Estimated by a model fitted to DFT

compound; method; remark; result
cubic NbO(100)/rhombohedral TeO₃(101̄1); surrogate r2SCAN+rVV10; this method failed a lab check: work of separation; work per unit area to separate the interface into two free surfaces 5.76 J/m²
cubic Co₂MnAl(100)/cubic CuAu₃(100); surrogate r2SCAN+rVV10; -; work per unit area to separate the interface into two free surfaces 4.03 J/m²
hexagonal TaGe₂(101̄0)/cubic TbHg(100); surrogate r2SCAN+rVV10; -; work per unit area to separate the interface into two free surfaces 3.06 J/m²
orthorhombic YGe(111)/hexagonal TaS₂(0001); surrogate r2SCAN+rVV10; -; work per unit area to separate the interface into two free surfaces 1.53 J/m²
trigonal GeO₂(011̄1)/trigonal SiO₂(011̄1); surrogate r2SCAN+rVV10; -; work per unit area to separate the interface into two free surfaces 2.51 J/m²
cubic ScRh₃(111)/cubic Rb₂O(111); surrogate r2SCAN+rVV10; this method failed a lab check: work of separation; work per unit area to separate the interface into two free surfaces 0.56 J/m²
hexagonal YCuO₂(112̄0)/hexagonal ZnO(101̄0); surrogate r2SCAN+rVV10; -; work per unit area to separate the interface into two free surfaces 1.55 J/m²
hexagonal Ru(0001)/cubic SiC₂N₄(110); surrogate r2SCAN+rVV10; this method failed a lab check: work of separation; work per unit area to separate the interface into two free surfaces 0.87 J/m²
cubic HfW₂(100)/hexagonal LaCu₂(101̄1); surrogate r2SCAN+rVV10; -; work per unit area to separate the interface into two free surfaces 3.34 J/m²
Pnma ZrGe(001) on P4/mbm YB4(100); surrogate r2SCAN+rVV10; -; work per unit area to separate the interface into two free surfaces 2.88 J/m²
cubic BaMoO₃(100)/trigonal CaMg₂Sb₂(0001); surrogate r2SCAN+rVV10; this method failed a lab check: work of separation; work per unit area to separate the interface into two free surfaces 1.46 J/m²
P-6m2 WC(10-10) on Pm-3m ScPd3(110); surrogate r2SCAN+rVV10; -; work per unit area to separate the interface into two free surfaces 3.63 J/m²
cubic Cr(110)/monoclinic XeF₄(102̄); surrogate r2SCAN+rVV10; this method failed a lab check: work of separation; work per unit area to separate the interface into two free surfaces 8.09 J/m²
tetragonal Mo₂B(101)/orthorhombic NbB(001); surrogate r2SCAN+rVV10; -; work per unit area to separate the interface into two free surfaces 5.18 J/m²
Au(111)–Mo₅Si₃(101) (W5Si3 type) interface; surrogate r2SCAN+rVV10; this method has passed no lab check, and failed one on pairs that react; reversible work per unit area to separate the interface into two free surfaces 2.74 J/m²
Sr(111)–NaTaO₃(010) (orthorhombic perovskite type) interface; surrogate r2SCAN+rVV10; this method failed a lab check: a work of adhesion's change between two substrates; reversible work per unit area to separate the interface into two free surfaces 0.96 J/m²